In place of calculations or measurements, all entries below give a machine-learned model's estimate of what the named method would yield. Some random noise has been added.

What does surrogate DFT (r2SCAN) give for the segregation energy of arsenic on the Si sublattice at the junction of ScP and Si(001) (remark: an idealized interface)? 0.2 eV.
Property: bulk-to-interface segregation energy; system: aluminum occupying one Si site at the Si(001) face beneath a layer of a-Ga0.7La0.3O1.5 (remark: an idealized interface; a learned potential made the glass); surrogate DFT (r2SCAN) value: -0.9 eV.
If you need the segregation energy for a single beryllium atom replacing Si placed at the Ag3Sn-on-Si(001) interface (remark: an idealized interface), surrogate DFT (r2SCAN) gives about -1.3 eV.
As for an interstitial molybdenum atom at the interface that Si(110) forms with Sn (white tin) (remark: an idealized interface), the dopant segregation energy (positive if the dopant prefers the semiconductor interior to every interface site) with surrogate DFT (r2SCAN) comes out at -1.8 eV.
We report the surrogate DFT (r2SCAN) segregation energy for gallium on the Si sublattice at the plane of contact between ScGe (CrB type) and SiGe(001) (remark: an idealized interface) as -1.0 eV.
Method: surrogate DFT (r2SCAN); property: interface segregation energy (lowest-energy interface site minus semiconductor bulk site); structure: an interface between CuGa2 and Si(111) containing selenium occupying one Si site (remark: an idealized interface); value: -1.85 eV.
The best-site segregation energy (interface minus semiconductor interior) obtained with surrogate DFT (r2SCAN) for an interstitial vanadium atom at the Ge(111) face beneath a layer of Ag (remark: an idealized interface) is -1.4 eV.
Evaluating the best-site segregation energy (interface minus semiconductor interior) for a single selenium atom replacing Si at an interface site in the W (bcc)/Si(110) stack (remark: an idealized interface) with surrogate DFT (r2SCAN) gives -2.1 eV.
Estimated segregation energy (energy change on moving the dopant from inside the semiconductor to its most stable interface site) for an extra zirconium atom between lattice sites where Os (hcp) meets Ge(111) (remark: an idealized interface) (surrogate DFT (r2SCAN)): -3.2 eV.
As for an interstitial molybdenum atom at an interface site in the Hf3Si2/Si(111) stack (remark: an idealized interface), the interface segregation energy with surrogate DFT (r2SCAN) comes out at -2.41 eV.
Here the segregation energy (energy change on moving the dopant from inside the semiconductor to its most stable interface site) for the copper interstitial at the interface of Ge(001) with an overlayer of a-Ga2O3 (remark: an idealized interface; a learned potential made the glass) is given by surrogate DFT (r2SCAN) as -1.4 eV.
Surrogate DFT (r2SCAN) | Ti2Ga3 on Si(001) with the Sn_Si substitutional defect at the interface (remark: an idealized interface) | best-site segregation energy (interface minus semiconductor interior) | about -0.39 eV
For a substitutional phosphorus atom placed at the La-on-Si(001) interface (remark: an idealized interface), surrogate DFT (r2SCAN) gives the interface segregation energy as -1.8 eV.
Using surrogate DFT (r2SCAN), we find that the dopant segregation energy for an interstitial niobium atom at the plane of contact between a-Ga2O3 and Si(001) (remark: an idealized interface; a learned potential made the glass) is 0.0 eV.
Next is one arsenic atom in place of a host Si atom at the buried interface of V3Pd-covered Si(110) (remark: an idealized interface), where surrogate DFT (r2SCAN) puts the best-site segregation energy at about -0.9 eV.
Result for an interstitial nitrogen atom where EuSi2 meets Si(001) (remark: an idealized interface), surrogate DFT (r2SCAN) level, segregation energy (negative when the best interface site is more stable than a site inside the semiconductor): -3.12 eV.
Using surrogate DFT (r2SCAN), we find that the segregation energy per atom (most stable interface position minus a position inside the semiconductor) for an interstitial molybdenum atom in the interfacial region of Cr/Ge(001) (remark: an idealized interface) is -4.1 eV.
Based on surrogate DFT (r2SCAN), the solute segregation energy (energy with the dopant at its preferred interface site less that with it in the semiconductor) for an interface between Hf5Si3 and Si(111) containing the Na_i defect (remark: an idealized interface) is estimated at -0.7 eV.
